Predictions of a model fitted to DFT for known or invented materials (not calculations).

In0.3125Ga0.6875As/InAs0.625P0.375 on InP(001) by ML-HSE06 with spin–orbit coupling (remark: this method failed a lab check) -> valence band lineup (first layer measured from the second layer) 0.12 eV
In<sub>2</sub>PtS<sub>4</sub> (space group P-3m1) by ML-HSE06 -> estimated electronic band gap 0.67 eV